According to ML-r2SCAN, amorphous Al64S27Sr9 oxynitride with 11% N (remark: a learned potential made the glass) has an energy of formation of -2.7 eV per atom. At the ML-r2SCAN level, a-Si₀.₅₄Al₀.₄Y₀.₀₆O₁.₅₁₇N₀.₁₆₉ (remark: a learned potential made the glass) shows an energy of formation of -2.8 eV per atom. At the ML-r2SCAN+D3 level, a-Ge₂₇As₁₂Si₁₀Se₄₄S₇ (remark: a learned potential made the glass) shows an energy of formation of -0.2 eV per atom. At the ML-r2SCAN+D3 level, a-Ge₂₈Sb₁₃C₁₁Se₄₈ (remark: a learned potential made the glass) shows an energy of formation of -0.2 eV per atom. At the ML-r2SCAN level, a-Si₀.₅₂Mg₀.₄₈O₁.₁₆₃N₀.₂₃₈ (remark: a learned potential made the glass) shows an energy of formation of -2.6 eV per atom. According to ML-r2SCAN, amorphous 58.4MgO-33.5SiO₂-8.1Al₂O₃ (mol%) (remark: a learned potential made the glass) has an energy of formation of -3.0 eV per atom. At the ML-r2SCAN level, amorphous Si67Ta24Mg9 oxide (remark: a learned potential made the glass) shows an energy of formation of -2.9 eV per atom. At the ML-r2SCAN+D3 level, a-Se₃₉As₁₃S₄₈ (remark: a learned potential made the glass) shows an energy of formation of 0.1 eV per atom. At the ML-r2SCAN level, amorphous Si79Sc16Sr5 oxide (remark: a learned potential made the glass) shows an energy of formation of -3.0 eV per atom. At the ML-r2SCAN+D3 level, a-Si₄₄S₅₆ (remark: a learned potential made the glass) shows an energy of formation of -0.5 eV per atom. At the ML-r2SCAN+D3 level, a-Ge₃₁S₆₉ (remark: a learned potential made the glass) shows an energy of formation of -0.2 eV per atom. According to ML-r2SCAN, a-Si₀.₇₂Sc₀.₁₅Ti₀.₀₇Ta₀.₀₆O₁.₂₅₇N₀.₄₆₅ (remark: a learned potential made the glass) has an energy of formation of -2.5 eV per atom. According to ML-r2SCAN, amorphous 71SiO₂-16.8Al₂O₃-12.3Y₂O₃ (mol%) (remark: a learned potential made the glass) has an energy of formation of -3.1 eV per atom. According to ML-r2SCAN+D3, a-Ge₂₁Ga₁₉S₅₄Te₆ (remark: a learned potential made the glass) has an energy of formation of -0.4 eV per atom. According to ML-r2SCAN, amorphous La58Sb42 oxide (remark: a learned potential made the glass) has an energy of formation of -2.8 eV per atom. According to ML-r2SCAN+D3, amorphous Si12As88 (remark: a learned potential made the glass) has an energy of formation of 0.0 eV per atom. At the ML-r2SCAN+D3 level, a-Ge₁₉Al₄Si₆₃Se₁₄ (remark: a learned potential made the glass) shows an energy of formation of -0.3 eV per atom. According to ML-r2SCAN, amorphous 31.7Ta₂O₅-62.1SiO₂-6.2La₂O₃ (mol%) (remark: a learned potential made the glass) has an energy of formation of -3.0 eV per atom. At the ML-r2SCAN+D3 level, a-Sb₃₁Si₈Te₆₁ (remark: a learned potential made the glass) shows an energy of formation of 0.0 eV per atom. According to ML-r2SCAN, amorphous Al63Sr29As8 oxide (remark: a learned potential made the glass) has an energy of formation of -3.1 eV per atom. At the ML-r2SCAN level, amorphous Mg32Si29Ta25Al14 oxynitride with 40% N (remark: a learned potential made the glass) shows an energy of formation of -2.2 eV per atom. According to ML-r2SCAN, amorphous As96Mg4 oxide (remark: a learned potential made the glass) has an energy of formation of -1.8 eV per atom. According to ML-r2SCAN, a-Sr₀.₄₇Si₀.₃Mg₀.₂₃O₀.₈₉₈N₀.₂₆₈ (remark: a learned potential made the glass) has an energy of formation of -2.6 eV per atom. At the ML-r2SCAN level, amorphous Al58Si42 oxynitride with 7% N (remark: a learned potential made the glass) shows an energy of formation of -2.9 eV per atom. According to ML-r2SCAN+D3, a-Ge₂₁Sb₄S₄₃Se₃₂ (remark: a learned potential made the glass) has an energy of formation of -0.1 eV per atom. According to ML-r2SCAN, amorphous 77.3SiO₂-22.7Al₂O₃ (mol%) (remark: a learned potential made the glass) has an energy of formation of -3.0 eV per atom. According to ML-r2SCAN+D3, a-Ge₁₆Ga₁₁Te₇₃ (remark: a learned potential made the glass) has an energy of formation of 0.0 eV per atom. According to ML-r2SCAN, amorphous 34.1La₂O₃-55.1TeO₂-10.9Y₂O₃ (mol%) (remark: a learned potential made the glass) has an energy of formation of -2.7 eV per atom. According to ML-r2SCAN, a-Ge₀.₈₄Sc₀.₁₆O₁.₂₃₅N₀.₄₅₇ (remark: a learned potential made the glass) has an energy of formation of -1.8 eV per atom. According to ML-r2SCAN+D3, amorphous Si34Sb16Se50 (remark: a learned potential made the glass) has an energy of formation of -0.2 eV per atom. At the ML-r2SCAN level, amorphous Ta57Ti25Si18 oxide (remark: a learned potential made the glass) shows an energy of formation of -2.9 eV per atom. According to ML-r2SCAN+D3, a-As₄₂Se₅₈ (remark: a learned potential made the glass) has an energy of formation of 0.0 eV per atom.